Surrogate-model predictions for known or invented materials (not calculations).

compound & symmetry & theory & result \\
\hline
Y5Pd2 & C2/m & ML-r²SCAN & Young's modulus E 53 GPa \\
Fe7 Ir24 Ti1 & I4/mmm, No. 139 & ML-r²SCAN & imaginary part of the interband dielectric function at 1.25 eV 67 \\